Learned estimates of DFT results for materials that may not exist

ML-r²SCAN gives intermetallic ZrRhPtZn (I-4m2) a cohesive energy of 5.50 eV atom⁻¹.